Estimated by a model fitted to DFT

With estimated r²SCAN+rVV10, we obtain for I4/mcm Fe2B(101) on Pbam Ti9Se2(010) an interface separation energy of 3.2 J m-2. With estimated r²SCAN+rVV10, we obtain for cubic CoGa(110)/cubic Co2MnSi(110) an interface separation energy of 4.3 J m-2. With estimated r²SCAN+rVV10, we obtain for Fm-3m ScB12(110) on C2/c Y2MoO6(010) (remark: this method failed a lab check: work of separation) an interface separation energy of 2.44 J m-2. With estimated r²SCAN+rVV10, we obtain for antifluorite K2Te(111)/rhombohedral IrF3(0001) an interface separation energy of 1.14 J m-2. With estimated r²SCAN+rVV10, we obtain for tetragonal TaAs(103)/trigonal MgO2H2(0001) (remark: this method failed a lab check: work of separation) an interface separation energy of 0.4 J m-2. Calculations on hexagonal Zr5Si3(10-11)/L12 CuAu3(110) with estimated r²SCAN+rVV10 yield an interface separation energy of 3.6 J m-2. Calculations on hexagonal WSe2(0001)/hexagonal ScAl3C3(10-12) with estimated r²SCAN+rVV10 yield an interface separation energy of 0.7 J m-2. With estimated r²SCAN+rVV10, we obtain for orthorhombic PdSi(101)/tetragonal NbP(001) an interface separation energy of 3.71 J m-2. Calculations on zinc-blende BeTe(111)B/trigonal Li2CeP2(0001) with estimated r²SCAN+rVV10 yield an interface separation energy of 0.91 J m-2. With estimated r²SCAN+rVV10, we obtain for cubic LaPt2(100)/tetragonal ZrH2(101) an interface separation energy of 2.16 J m-2. Calculations on tetragonal K2UO4(001)/orthorhombic CaSc2O4(001) with estimated r²SCAN+rVV10 yield an interface separation energy of 0.56 J m-2. Calculations on fcc Pt(111)/monoclinic Pt3Si(10-1) with estimated r²SCAN+rVV10 yield an interface separation energy of 3.36 J m-2.